Rough figures, taken from calculations and perturbed at random

approximate HSE06 run on silicon, complex of gallium replacing a silicon atom and a Si_i interstitial (remark: Ga_Si–Si_i(+1) has rearranged away from the named sites) finished: Fermi-level-dependent binding energy at mid-gap = 2 eV
approximate HSE06 run on wurtzite GaN (space group P63mc), C_N-Zn_Ga pair finished: neutral complex dissociation energy = 0.65 eV
approximate HSE06 run on m-HfO2, interstitial F next to interstitial H (remark: F_i–H_i can rearrange into a lower defect; F_i(+1) can rearrange into a lower defect; F_i can rearrange into a lower defect) finished: binding energy (Fermi level at the host's own trapped hole's level) = -0.44 eV
approximate HSE06 run on 3C-SiC, Al in place of one Si atom paired with substitutional C on the Si sublattice finished: defect-pair binding energy for Al_Si(-1) + C_Si(0) → Al_Si–C_Si(-1) = 0.37 eV
approximate HSE06 run on α-quartz SiO2, nearest-neighbour configuration of substitutional Hf on the Si site and the Cu_i defect finished: pair binding energy (Hf_Si(0) + Cu_i(+2) → Hf_Si–Cu_i(+2)) = 0.21 eV
approximate HSE06 run on beta-Ga2O3 (space group C2/m), Be on Ga's site next to Sn on Ga's site finished: binding energy (positive if they attract) (between neutral defects) = 2.91 eV